Surrogate-model predictions

We ran estimated r2SCAN+rVV10 on the B-ended W2B (001) (CuAl2 structure)–Ir (001) interface (remark: this method has passed no lab check, and failed one on pairs that react) and found that its separation work is 5.27 J m-2. We ran estimated r2SCAN+rVV10 on the MnAl (001) (P4/mmm)/TiN (100) (Fm-3m) interface and found that its ideal work of separation (W_sep) is 2.17 J m-2.